Wherever a method is named below, the value is a machine-learned estimate of what it would give, not a calculation or measurement. Some random noise has been added.

For reference, the ML-predicted r2SCAN+rVV10 work of separation after relaxation for a film of Y(0001) on Mo-ended CuAl2-type Mo2B(001) with H at an areal density of 3.3 nm^-2 at the interface (remark: this method has passed no lab check, and failed one on pairs that react) is about 3.0 J/m².
Within the ML-predicted r2SCAN approximation, the relaxed work of separation for Sn(100) on C49-type TiSi2(010) with S impurities at 1.2e15 cm⁻² trapped beneath the film (remark: not checked against measurements) takes the value 0.4 J/m2.
Next is Cu occupying one Zr site and the La_Zr substitutional defect in adjacent positions in the Hf0.5Zr0.5O2 in hafnia's polar orthorhombic form, with Hf and Zr in alternate (001) planes lattice (remark: all defects neutral), where ML-predicted HSE06 puts the defect-pair binding energy at about -0.06 eV.
Applied to the vacancy-centred BeSnV cluster in silicon, ML-predicted HSE06 gives the full dissociation energy (cost of separating the cluster into a vacancy and individual dopants, all neutral) as about 2.70 eV.
With exchange and correlation described by ML-predicted r2SCAN, the interface segregation energy for Cu at an interstitial site at the buried interface of Ti3Pt5-covered Si(110) (remark: an idealized interface) is about -1.26 eV.
System: the nearest-neighbour configuration of an extra N atom between lattice sites and W on the B sublattice in BN (P63/mmc); functional: ML-predicted HSE06; association energy (energy released on pairing, with all species neutral): 2.3 eV.
